These calculated values have been blurred a little, so none is exact.

As for a pair made of a gallium substitutional and a nitrogen substitutional in Si-I, the binding energy (positive if they attract) (Ga_Si(-1) + N_Si(+1) → Ga_Si–N_Si(0)) with approximate r²SCAN comes out at about 1.4 eV.
Modelling β-AlIn0.25Ga0.75O3/β-Ga2O3 on β-Ga2O3(010) with approximate dielectric-dependent hybrid with spin–orbit coupling, one finds that the electron barrier from the first layer into the second is about -0.65 eV.
The predicted binding energy (positive if they attract) (between neutral defects) for La on Hf's site next to N on O's site in HfSiO4 (I41/amd), using approximate HSE, is about 1.43 eV.
Approximate r2SCAN+rVV10 with HSE06 band edges predicts the hole barrier for a cubic TaN (100) contact on rhombohedral B (01-12) (remark: this method failed a lab check: a barrier's change between two metals on one substrate) to be about 0.6 eV.
Entry for the Al0.25Ga0.75N/GaN(0001) heterostructure with an interfacial N atom replaced by S (2.85 x 10^14 cm^-2): approximate HSE segregation energy (from the interior of GaN) = -0.03 eV.
Note that the approximate r²SCAN lowest energy found relative to the nearest pair (charge -3, 4.17 Å apart) for a pair made of magnesium incorporated on the hafnium sublattice and nitrogen incorporated on the oxygen sublattice in HfZrO4 (Pc, #7, alloy in an ordered configuration) is -0.4 eV.
Note that the approximate r²SCAN binding energy (positive if they attract) (v_Zn(0) + H_i(+1) → v_Zn–H_i(+1)) for a vacancy of Zn next to interstitial H in zinc-blende ZnSe (F-43m) (remark: the host may rearrange around v_Zn–H_i(+1)) is about 1.0 eV.
Next is oxygen-vacancy-assisted migration of oxygen-site nitrogen in θ-Al2O3 (C2/m, #12, q=-1) (remark: At the highest saddle the closed shell isn't the lowest electronic state), where approximate r²SCAN puts the top of the highest hop in which the guest moves at about 3.8 eV.
[approximate HSE] The migration barrier (in all three dimensions) for interstitial zirconium (Zr_i) diffusion in diamond-cubic Si (Fd-3m, #227, q=0, unpaired electrons: 2) (remark: At the lowest form or the saddle a carrier is only weakly bound, and spreads over much of the supercell) is 2.32 eV.
Result for a pair made of carbon incorporated on the oxygen sublattice and fluorine incorporated on the oxygen sublattice in bixbyite In2O3, approximate HSE level, metastable transition level above valence band (+4/+3): 1.34 eV.
Our approximate HSE06 (Ansatz, on a learned potential's structure, coarse mesh) estimate of the segregation energy per defect for the Σ5(310) grain boundary of Ir doped interstitially with Si at site 1 is -1.30 eV.
For F on O's site next to Zr on Hf's site in monoclinic HfO2 (P21/c), the binding energy (positive if they attract) (Fermi level at the conduction band's bottom) expected from approximate HSE is 0.27 eV.
In the case of As- or P-site N at the In0.5Ga0.5P-on-GaAs(001) interface (1.56 x 10^14 cm^-2), the partition energy (inside In0.5Ga0.5P less inside GaAs) from approximate r²SCAN is -0.2 eV.
Going by approximate HSE06 (Ansatz, unrelaxed), the segregation energy from the bulk for Sb_Si at the a-Ti0.50Si0.50/Si contact (plane 3, site 4, 4 Si neighbours, sample 14) should be -0.65 eV.
Next is amorphous Al2O3 with a FeTi overlayer (remark: a learned potential made the glass), where approximate r²SCAN puts the unrelaxed work of separation at 3.1 J/m².
